Machine-learning estimates, not calculations

Compound; Functional; Remark; Result
I4/mcm CuAl2(110) on P63/mmc La(0001); estimated r²SCAN+rVV10; -; work of interfacial separation 2.59 J m-2
Pd(111) on Li2O(110) (antifluorite structure); estimated r²SCAN+rVV10; this method failed a lab check: a work of adhesion's change between two substrates; work of separation (WoS) 1.39 J m-2
K(110) on a RuSi(110) substrate; estimated r²SCAN+rVV10; this method has passed no lab check, and failed one on pairs that react; work of separation (WoS) 1.14 J m-2
Ti3Al(20-21) on top of Au(110); estimated r²SCAN+rVV10; -; work of interfacial separation 3.82 J m-2
P-3m1 Sm2O2S(0001) on Pm-3m KZnF3(100); estimated r²SCAN+rVV10; -; work of interfacial separation 1.22 J m-2
LaLuO3(100) on top of CsPbCl3(110); estimated r²SCAN+rVV10; -; work of interfacial separation 0.79 J m-2
Ir3Si(101) on top of LuIr2(111); estimated r²SCAN+rVV10; -; work of interfacial separation 4.88 J m-2
Fm-3m ScSb(100) on Cmme Pb2OClF(010); estimated r²SCAN+rVV10; this method failed a lab check: work of separation; work of interfacial separation 0.57 J m-2
Ni3Sn4(001) on top of Ag2F(10-10); estimated r²SCAN+rVV10; -; work of interfacial separation 1.68 J m-2
AuZn(100) on top of RbBr(100); estimated r²SCAN+rVV10; this method failed a lab check: work of separation; work of interfacial separation 0.4 J m-2
ThSe(100) on top of BiCuS2(001); estimated r²SCAN+rVV10; this method failed a lab check: work of separation; work of interfacial separation 2.01 J m-2
NdPt2(110) on top of Co2FeSi(110); estimated r²SCAN+rVV10; -; work of interfacial separation 3.3 J m-2
Tm(0001) on top of Li(100); estimated r²SCAN+rVV10; -; work of interfacial separation 1.44 J m-2
Mg(10-10) on top of LaCuOSe(101); estimated r²SCAN+rVV10; this method failed a lab check: work of separation; work of interfacial separation 1.04 J m-2
BaAg2(011) on top of ZnGa2O4(111); estimated r²SCAN+rVV10; this method failed a lab check: work of separation; work of interfacial separation 2.48 J m-2
TiAlN2(110) [rock salt (100)] on top of Ta2B(001); estimated r²SCAN+rVV10; -; work of interfacial separation 3.46 J m-2
R3m CsGeI3(11-20) on Fm-3m NaBr(100); estimated r²SCAN+rVV10; -; work of interfacial separation 0.17 J m-2
In(110) on top of TaSb2(10-1); estimated r²SCAN+rVV10; -; work of interfacial separation 1.25 J m-2
Ca2Ge(001) on top of ferroelectric orthorhombic HfO2(100); estimated r²SCAN+rVV10; -; work of interfacial separation 1.23 J m-2
NbAs(103) on top of CrB4(100); estimated r²SCAN+rVV10; -; work of interfacial separation 3.29 J m-2
HfMo2(110) on top of ScNbO4(110); estimated r²SCAN+rVV10; this method failed a lab check: work of separation; work of interfacial separation 2.35 J m-2
I4/mmm Pt2Si(100) on C2/m Al2O3(100); estimated r²SCAN+rVV10; this method failed a lab check: work of separation; work of interfacial separation 0.47 J m-2
R-3m RbDyO2(0001) on P42/mnm TiO2(100); estimated r²SCAN+rVV10; -; work of interfacial separation 0.45 J m-2
RuO2(101) on top of Ag2BaS2(10-11); estimated r²SCAN+rVV10; this method failed a lab check: work of separation; work of interfacial separation 0.74 J m-2
TaO2(100) on top of BAs(100); estimated r²SCAN+rVV10; this method failed a lab check: work of separation; work of interfacial separation 0.74 J m-2
P6/mmm YCo5(0001) on R-3c Fe2O3(0001); estimated r²SCAN+rVV10; this method failed a lab check: work of separation; work of interfacial separation 2.49 J m-2
Ti(10-11) on top of tetragonal PbTiO3(100); estimated r²SCAN+rVV10; this method failed a lab check: work of separation; work of interfacial separation 3.48 J m-2
Sr2Nb2O7(010) on top of VFeSb(110); estimated r²SCAN+rVV10; -; work of interfacial separation 1.22 J m-2
Be(0001) on a Ni2B(112) substrate; estimated r²SCAN+rVV10; this method has passed no lab check, and failed one on pairs that react; work of separation (WoS) 3.92 J m-2
TbAs(100) on top of BaMg2Sb2(0001); estimated r²SCAN+rVV10; this method failed a lab check: work of separation; work of interfacial separation 0.84 J m-2
RuB2(100) on top of La2BiO2(103); estimated r²SCAN+rVV10; -; work of interfacial separation 1.66 J m-2
rock-salt NbN(100) on top of Ti2GaN(10-10); estimated r²SCAN+rVV10; -; work of interfacial separation 1.37 J m-2